Surrogate-model predictions

Crystal, System, Theory, Binding energy (attraction positive) for Fe_Hf(0) + N_O(+4) → Fe_Hf–N_O(+4) [eV]
monoclinic HfO2, Fe_Hf-N_O pair, ML-predicted HSE06, 1.66